Crystal	Space group	Theory	Modulus of rigidity [GPa]
Cu$_{3}$BTe$_{4}$	I-42m	ML-r2SCAN+rVV10	19.9
CoPd$_{2}$Fe$_{2}$	Immm	ML-r²SCAN	57
SrPdCuZn	F-43m	ML-r²SCAN	15.4
TiTa3	Cmmm	ML-r²SCAN	50
Zn2In3	I4/mmm	ML-r²SCAN	11.3
B7Mg24AuTe32	P-42m, No. 111	ML-r2SCAN+rVV10	14.9
InSb$_{2}$Pd$_{4}$Pt$_{2}$Rh$_{8}$	R3m	ML-r2SCAN+rVV10	77
La$_{6}$Ce$_{3}$N$_{10}$	R3m	ML-r²SCAN	46.0
Sr$_{2}$Mg$_{17}$	P6$_{3}$/mmc	ML-r²SCAN	22.7
Na$_{4}$Ga$_{2}$O$_{8}$·3H$_{2}$O	Fdd2	ML-r²SCAN	17.1
Mg$_{8}$Mn$_{16}$Zn$_{7}$MoSe$_{32}$	C2	ML-r2SCAN+rVV10	17.5
Sc$_{4}$SnCTl	Cmcm	ML-r²SCAN	54